Surrogate-model predictions

polar orthorhombic HfO2, nearest-neighbour configuration of a single Li atom replacing Hf and Mg at a site normally held by Hf | ML-predicted HSE06 | stabilization energy of the pair in Li_Hf(-1) + Mg_Hf(-2) → Li_Hf–Mg_Hf(-3) 0.44 eV
monoclinic Ga2O3, titanium on the gallium site next to an extra, interstitial nickel atom | ML-estimated HSE06 (remark: shallow levels aren't counted) | ε(+2/+1) above the valence band maximum 2.74 eV
orthorhombic Si2N2O, complex of La at a Si site and a P atom occupying a N site | surrogate HSE06 | binding energy for La_Si(+1) + P_N(+2) → La_Si–P_N(+3) 2.91 eV
wurtzite GaN, Ga interstitial beside C substituting for Ga | ML-HSE06 | binding energy at E_F = the valence band's top 1 eV
rutile SnO2 [P42/mnm], substitutional In on the Sn site directly beside substitutional Mg on the Sn site | estimated HSE06 (remark: shallow levels aren't counted) | -2/-3 ionization level above the VBM 1.96 eV
4H-SiC, Bi substituting for C paired with F substituting for C | ML-estimated HSE06 (remark: shallow levels aren't counted) | 0/-1 thermodynamic level (from VBM) 2.88 eV
bixbyite In2O3, In on O's site next to interstitial Li | estimated HSE06 | binding energy (positive if they attract) (between neutral defects) 1.19 eV
diamond cubic Si, complex of the Fe interstitial and the Cu_i defect at nearest-neighbour separation | estimated HSE06 | defect-pair binding energy for Cu_i(+1) + Fe_i(0) → Cu_i–Fe_i(+1) 0.31 eV